# Machine-learning estimates for real and hypothetical materials (not calculations)

ZnS0.5Te0.5/In0.375Al0.5Ga0.125P on Zn0.75Cd0.25Se(001) by ML-HSE06 + spin-orbit coupling (remark: this method failed a lab check) -> conduction band offset E_c(In0.375Al0.5Ga0.125P) − E_c(ZnS0.5Te0.5) -0.3 eV
Cr(110) deposited on V2O5(001) (shcherbinaite type) by ML-r2SCAN+rVV10 (remark: this method failed a lab check) -> work of separation 2.6 J m-2
Tl(0001) deposited on Hf-terminated SrHfO3(101) (orthorhombic perovskite type) by ML-r2SCAN+rVV10 (remark: this method failed a lab check) -> work of separation 0.7 J m-2
Y2O3 (No. 206), C-on-O substitution by ML-DD-RSH-CAM (remark: further charges may be stable) -> (1−/0) charge transition level above the VBM 4.6 eV